Estimates, from a fitted model

For each compound: ML-estimated enthalpy of formation from the elements [eV/at.]; ML-estimated CTE [×10⁻⁶ K⁻¹]; ML-estimated volume per atom [Å³ per atom]; ML-estimated total thermal conductivity [W/m·K]
Sc2N, -1.49 9 15.7 25.0
LiAg2BrO, -0.91 24 17.4 0.80
tetragonal vanadium carbide (V3C4) (space group #128), -0.41 7.3 9.2 24.8
Ga2SiO5, -2.61 7.0 11.0 6.5
Y4ZrC5, -0.66 10 15.4 8.4
lithium chloride (LiCl3), -1.05 42 22 1.31
Ho2Te3O12, -2.01 7.4 12.6 3.71
V4N6O, -0.95 7.6 10.4 9.8